## AlSb(001)/VGe2 interface
ML-r²SCAN with HSE06 band edges results
remark: this method failed a lab check
electron barrier: 0.99 eV

## β-Ga2O3(100)/ZrCr2 interface
ML-r²SCAN with HSE06 band edges results
remark: this method failed a lab check
electron barrier: 0.23 eV

## CdTe(001)/VP4 interface
ML-r²SCAN with HSE06 band edges results
remark: this method failed a lab check
electron barrier: 0.56 eV

## GaN(000-1)/Ru2B3 interface
ML-r²SCAN with HSE06 band edges results
remark: this method failed a lab check
electron barrier: 0.54 eV

## AlP(001)/HfH2 interface
ML-r²SCAN with HSE06 band edges results
remark: this method failed a lab check
electron barrier: 0.42 eV

## β-Ga2O3(001)/Nb4N5 interface
ML-r²SCAN with HSE06 band edges results
remark: this method failed a lab check
electron barrier: 0.24 eV

## ZnO(10-10)/Nb6C5 interface
ML-r²SCAN with HSE06 band edges results
remark: this method failed a lab check
electron barrier: -0.09 eV

## Ge(111)/Ti3Rh5 interface
ML-r²SCAN with HSE06 band edges results
remark: this method failed a lab check
electron barrier: 0.60 eV

## Ga2AsSb(001)/Pd5B2 interface
ML-r²SCAN with HSE06 band edges results
remark: this method failed a lab check
electron barrier: 0.19 eV

## β-Ga2O3(-201)/YPb3 interface
ML-r²SCAN with HSE06 band edges results
remark: this method failed a lab check
electron barrier: -0.10 eV

## LaIr5 on H-terminated diamond(001)
ML-r²SCAN with HSE06 band edges results
remark: this method failed a lab check
electron barrier: 3.65 eV

## 3C-SiC(001)/ScB12 interface
ML-r²SCAN with HSE06 band edges results
remark: this method failed a lab check
electron barrier: 0.43 eV

## O-terminated diamond(001)/Pd interface
ML-r²SCAN with HSE06 band edges results
remark: this method failed a lab check
electron barrier: 2.41 eV

## SiGe(110)/YPt3 interface
ML-r²SCAN with HSE06 band edges results
remark: this method failed a lab check
electron barrier: 0.78 eV

## Si(110)/FeNi interface, with In segregation
ML-r²SCAN with HSE06 band edges results
remark: this method failed a lab check
electron barrier: 0.53 eV

## O-terminated diamond(001)/Ta3Sn interface
ML-r²SCAN with HSE06 band edges results
remark: this method failed a lab check
electron barrier: 3.05 eV

## WB on Si(001), with segregated Li
ML-r²SCAN with HSE06 band edges results
remark: this method failed a lab check
electron barrier: 0.47 eV

## β-Ga2O3(100)/Y5Sn3 interface
ML-r²SCAN with HSE06 band edges results
remark: this method failed a lab check
electron barrier: 0.09 eV

## GaN(000-1)/YRh5 interface
ML-r²SCAN with HSE06 band edges results
remark: this method failed a lab check
electron barrier: 0.67 eV

## 4H-SiC(0001)/ZrBi interface
ML-r²SCAN with HSE06 band edges results
remark: this method failed a lab check
electron barrier: 1.19 eV

## Ga2AsSb(001)/Ni4B3 interface
ML-r²SCAN with HSE06 band edges results
remark: this method failed a lab check
electron barrier: 0.14 eV

## c-BN(001)/Nb2Se interface
ML-r²SCAN with HSE06 band edges results
remark: this method failed a lab check
electron barrier: 3.33 eV

## Co3B on 4H-SiC(0001)
ML-r²SCAN with HSE06 band edges results
remark: this method failed a lab check
electron barrier: 1.28 eV

## Y2C on GaP(110)
ML-r²SCAN with HSE06 band edges results
remark: this method failed a lab check
electron barrier: 1.06 eV